These calculated values have been blurred a little, so none is exact.

Our approximate HSE06 estimate of the binding energy (positive if they attract) (between neutral defects) for a vacancy of O next to a vacancy of Ti in anatase TiO2 (I41/amd) (remark: the host may rearrange around v_O–v_Ti(0); the host may rearrange around v_Ti(0)) is 4.6 eV.
The electron barrier that approximate r2SCAN with HSE06 band edges assigns to VSb2 in contact with CdZnTe2(110) (remark: this method failed its lab check) is about 0.52 eV.
The electron barrier from the first layer into the second obtained with approximate HSE06 with spin–orbit coupling for the Al0.5Ga0.5As0.0625Sb0.9375/GaSb interface, coherently strained to (001)-oriented Al0.8125Ga0.1875Sb is -0.61 eV.
Method: approximate r2SCAN+rVV10 with HSE06 band edges; property: conduction offset (film less substrate); structure: the monoclinic HfSe3(10-1)/cubic InP(110) interface; value: 0.45 eV.
The predicted electron barrier from the first layer into the second for In0.375Al0.625N/In0.1875Ga0.8125N on GaN(0001), using approximate HSE06 with spin–orbit coupling, is about -0.1 eV.
Estimated hole barrier for Pd2Si in contact with ZnO(10-10) (remark: this method failed its lab check) (approximate r2SCAN with HSE06 band edges): about 2.5 eV.
The approximate HSE06 (VASP, unrelaxed, k points: 2) data give the shift of the electron barrier for sample 1 of the contact of amorphous Co0.50Si0.50 on silicon with Si replaced by As at plane 4, site 1 (4 Si neighbours) as -0.66 eV.
The binding energy (positive if they attract) (between neutral defects) that approximate HSE06 assigns to N on C's site next to a vacancy of Si in 4H-SiC (P63mc) (remark: N_C–v_Si can rearrange into a lower defect; v_Si can rearrange into a lower defect) is about 3.80 eV.
This section concerns a Mg–P defect pair (Mg_C–P_C) in carbon (Fd-3m), whose transition level above valence band (0/-1) in approximate HSE06 is about 2.6 eV.
Question: For a Σ13(510) grain boundary in Mo with O in hole 1, what is the segregation energy per defect in approximate LDA (VASP, on a learned potential's structure, mesh ang: 32)? Answer: about -2.4 eV.
Within the approximate r2SCAN+rVV10 with HSE06 band edges approximation, the electron barrier from the lower sheet into the upper for a bilayer with PdS2 on top of MoSTe takes the value -0.74 eV.
The approximate r2SCAN+rVV10 with HSE06 band edges prediction for the hole barrier of the hexagonal Ta3AlC2(0001)/hexagonal SrAgP(10-10) contact (remark: this method failed a lab check: a barrier's change between two metals on one substrate) is 0.04 eV.
Approximate r2SCAN | Sb in place of Ge or Si at the interface of Ge on Si(111) (1.95×10¹⁴ per cm²) | segregation energy (from the interior of Si) | 0.10 eV
Within the approximate HSE06 approximation, the binding energy (positive if they attract) (between neutral defects) for a B–Bi defect pair (B_Ge–Bi_Ge) in diamond-cubic germanium (Fd-3m) takes the value 0.96 eV.
Within approximate r2SCAN (Ansatz, on VASP's structure, k points: 4), the segregation energy from the bulk for interstitial S in the amorphous film of an a-Ti0.62(Si,Ge)0.38/Si0.5Ge0.5 contact (site 1, 4 Ti, 2 Ge and 1 Si neighbors, sample 4) comes to about -2.79 eV.
When N in place of Ge or Si at the interface of Si0.5Ge0.5 on Ge(001) (1.55×10¹⁴ per cm²) (remark: another sort of site lies lower; the alloy is an ordered stand-in) is treated with approximate HSE06, the energy relative to the main interface site (as an interstitial, in the interface) is about -0.97 eV.
The binding energy (positive if they attract) (between neutral defects) obtained with approximate HSE06 for a Cl–Sn defect pair (Cl_O–Sn_Ga) in β-gallium(III) oxide is about -0.50 eV.
